Surrogate-model predictions for known or invented materials (not calculations).

| crystal | space group | system | method | remark | defect formation energy with EF halfway between the VBM and CBM [eV] |
|---|---|---|---|---|---|
| Ca6Ge4O15Rb2 | P2/c | Ge self-interstitial, in the growth limit that most favours this defect | ML-r2SCAN with HSE06 band edges | further charges may be stable | 3.24 |